{"compound": "orthorhombic Ra2SiS4", "space_group": "Pnma", "system": "(1 0 1) face", "method": "ML-r2SCAN+rVV10", "surface energy [J m-2]": 0.55}